Estimated by a model fitted to DFT

formula & case & method & remark & result \\
\hline
beta-SiC & complex of arsenic in place of one silicon atom and an As_Si substitution & estimated HSE06 & - & fixed-charge binding energy for As_Si(+1) + As_Si(+1) → As_Si–As_Si(+2) -0.5 eV \\
α-Al2O3 & 1NN complex of the P-on-Al substitution with one H atom in an interstitial position & ML-HSE06 & shallow levels aren't counted & +1/-1 thermodynamic level below the CBM 2.81 eV \\